Estimated by a model fitted to DFT

Task: estimate the estimated r²SCAN+rVV10 result for Pd₇Se₄(110) on Ti₂InN(0001).
Answer: interface separation energy 4.3 J/m^2

Task: estimate the estimated r²SCAN+rVV10 result for Cmcm ScGe(010) on I-42d CuInSe2(110) (remark: this method failed a lab check: work of separation).
Answer: interface separation energy 1.36 J/m^2

Task: estimate the estimated r²SCAN+rVV10 result for NbC(100) on MoSi₂(110).
Answer: interface separation energy 2.53 J/m^2

Task: estimate the estimated r²SCAN+rVV10 result for NbTe₄(100) on cubic TaN(100).
Answer: interface separation energy 0.98 J/m^2

Q: What does estimated r²SCAN+rVV10 give for YCuO₂(112̄2) on AgIn₅Se₈(001)?
A: The interface separation energy is 0.63 J/m^2.

Q: What does estimated r²SCAN+rVV10 give for P4/nmm TaMoN(001) on C2 Ni5Ge3(100)?
A: The interface separation energy is 2.14 J/m^2.

Q: What does estimated r²SCAN+rVV10 give for GeSe(100) on MgS(100)?
A: The interface separation energy is 0.38 J/m^2.

Task: estimate the estimated r²SCAN+rVV10 result for TaS₃(102̄) on AgAlS₂(101) (remark: this method failed a lab check: work of separation).
Answer: interface separation energy 0.3 J/m^2